Estimates only: a machine-learned model predicted what each named method would give, and no value below is a calculation or measurement. Some random noise has been added.

Our surrogate r2SCAN estimate of the segregation energy per atom (most stable interface position minus a position inside the semiconductor) for an interface between VRh3 (relaxed from COD 1523066) and Si(111) containing the Te_Si substitutional defect (remark: an idealized interface) is about -1.8 eV.
We consider vanadium on the In sublattice and Bi at a site normally held by In on neighbouring sites in bixbyite In2O3, for which the surrogate HSE06 pair dissociation energy (energy needed to split the neutral pair into isolated neutral defects) is about 0.7 eV.
Method: surrogate HSE06; property: neutral complex binding energy; structure: wurtzite AlN with a single Au atom replacing Al sitting right next to a single B atom replacing Al; value: 0.9 eV.
When the YSb/SiGe(110) interface with a single As atom replacing Si (remark: an idealized interface) is treated with surrogate r2SCAN, the dopant segregation energy is -1.6 eV.
The surrogate HSE06 functional places the binding energy for SiGe (F-43m) containing the Re_Si substitutional defect and substitutional Ag on the Ge site as nearest neighbours (remark: all defects neutral) at about 1.1 eV.
The total neutral-cluster binding energy that surrogate HSE06 assigns to a vacancy decorated with three S and one As on adjacent substitutional sites in silicon is about 9.72 eV.
